Approximate values from a learned model for materials that may not exist (not simulated directly).

## Cr₃Sc₂Ge₄ [P2₁/c]
ML-r2SCAN+rVV10 results
magnetic moment: 0.001 μ_B/atom

## GaZr14Ti [Amm2]
ML-DFT (r2SCAN) results
magnetic moment: 0.000 μ_B/atom

## Sr2Mo5Ti9 [P4/mmm]
ML-DFT-PBEsol results
magnetic moment: 0.000 μ_B/atom

## Bi₁₆ScLa₇ [Cmcm]
ML-r2SCAN+rVV10 results
magnetic moment: 0.000 μ_B/atom

## C15H19AgN3O2 [P-1]
ML-r2SCAN+rVV10 results
magnetic moment: 0.001 μ_B/atom

## NiRhCuSb [I-4m2]
ML-DFT (r2SCAN) results
magnetic moment: 0.001 μ_B/atom

## PaLuBa₂O₆ [P2₁/c]
ML-DFT (r2SCAN) results
magnetic moment: 0.000 μ_B/atom

## V₈TaSn₂TlO₂₈ [Pm]
ML-r2SCANh results
magnetic moment: 0.000 μ_B/atom

## Tb₄SrSi₃O₁₃ [P6₃]
ML-DFT (r2SCAN) results
remark: 4f moments left out
magnetic moment: 0.000 μ_B/atom

## Al₉FeCr₂ [P4/mmm]
ML-DFT (r2SCAN) results
magnetic moment: 0.123 μ_B/atom

## Mn₂MoGeN [P4/mbm]
ML-DFT (r2SCAN) results
magnetic moment: 0.001 μ_B/atom

## Dy2Ni2In [P4/mbm]
ML-r2SCAN+rVV10 results
remark: 4f moments left out
magnetic moment: 0.000 μ_B/atom

## SnRhCa₃ [Pm]
ML-DFT (r2SCAN) results
magnetic moment: 0.001 μ_B/atom

## MgLaLiSeO₆ [I4̄]
ML-DFT (r2SCAN) results
magnetic moment: 0.000 μ_B/atom

## Ag₂CdAuSe₃Mg [Cm]
ML-HSEsol results
magnetic moment: 0.000 μ_B/atom

## Ag₉CdMgLi₃ [Pnma]
ML-DFT (r2SCAN) results
magnetic moment: 0.000 μ_B/atom